Formula, Space group, System, Theory, Remark, Result
Pnma IrGe(011) on F-43m TaRuSb(110), -, -, ML-r2SCAN+rVV10 with HSE06 band edges, this method failed a lab check, Schottky barrier to the conduction band 0.6 eV
La2Sr2O5, Pbam, "neutral O vacancy, O-rich", ML-r2SCAN, -, energy of formation 6.5 eV